Approximate values from a learned model for possibly hypothetical materials (not first-principles results)

Calculations on a neutral O-site vacancy in rhombohedral AgFrN<sub>2</sub>O<sub>6</sub> (R3c, #161) (O-rich regime) with ML-DFT (r2SCAN) yield an E<sub>f</sub> of 1.1 eV.

Calculations on a native In interstitial in spinel CaIn<sub>2</sub>S<sub>4</sub> (in the growth regime where the defect forms most readily) with ML-r2SCAN with HSE06 band edges (remark: further charges may be stable) yield a formation energy ΔE<sub>f</sub> with the Fermi level at the center of the bandgap of 0.5 eV.